Estimates, from a fitted model

For each compound: ML-estimated bandgap [electron volts]; ML-estimated enthalpy of formation [eV/atom]; ML-estimated Debye characteristic temperature [kelvins]; ML-estimated incompressibility [GPa]
Gd2Se0.5S0.5O2 is 3.8 -3.53 345 112
Cd0.9Zn0.1Se is 1.8 -0.73 189 54
In0.04Ga0.96N is 3.1 -0.69 613 194
CdBaSiS4 is 3.7 -1.38 240 37.7
AlHg3Cr2O6 is 1.9 -1.86 330 129
K3Ba2As7O21 is 4.6 -1.93 330 48.3
Ca2Re6S11 is 1.1 -0.90 255 69
Ni0.6Fe0.4O is 2.7 -1.36 518 172
SrAg2Ge0.4Sn0.6Te4 is 0.76 -0.58 149 30.9
NdSm2ZnO5 is 4.3 -3.35 389 139
NaTbY2Se4S is 2.1 -2.05 237 48.7
Cd6Bi6Ir2O19 is 1.2 -1.21 275 106
K6Zn9In4Cu4O22 is 2.4 -1.64 376 95
Ag2NbLiS4 is 2.4 -0.76 189 19.0
ReSSe0.94Te0.06 is 1.3 -0.54 291 94
BiSeBr0.85Cl0.15 is 1.5 -0.54 138 26.1